Estimates, from a fitted model

Columns: ML-estimated electrical resistivity ρ [μΩ·cm]; ML-estimated volume per atom [Å³/atom]; ML-estimated shear modulus μ [GPa]; ML-estimated formation enthalpy [eV/atom]; ML-estimated Debye temperature [K]
La₅As₃ = 229 29.0 33 -1.30 225
GeCrO₂ = 30.2 11.76 66 -1.71 474
VCrPO = 405 11.79 79 -1.48 481
NaRe₂O₆ = 38.2 12.23 90 -1.75 396
NdCu₃Si = 30.9 15.99 52 -0.43 337
Mn₅N₂ = 195 10.60 90 -0.34 482
SrTaSe₃ = 213 24.9 17 -1.44 168
VNiTe = 172 17.12 41 -0.36 262